At the ML-r2SCAN and r2SCAN+rVV10 level, Cs2InBr5 (cesium indium bromide) in P4/mmm shows an ε(0) of 6.7.

According to ML-r2SCAN+rVV10 with HSE06 band edges, a film of cubic AuZn(111) on rhombohedral La4Ti3O12(0001) (remark: this method failed a lab check) has an electron Schottky barrier of 0.65 eV.